Surrogate-model predictions

C on Hf's site next to interstitial Cu in monoclinic HfO2 was studied in ML-estimated HSE06, where its binding energy (positive if they attract) (C_Hf(-2) + Cu_i(-1) → C_Hf–Cu_i(-3)) equals 3.15 eV.